Estimated by a model fitted to DFT

With ML-HSE06, we obtain for an interstitial Co atom paired with the Lu_Al substitutional defect at nearest-neighbour distance in θ-Al2O3 a binding energy (positive if they attract) (between neutral defects) of 0.44 eV.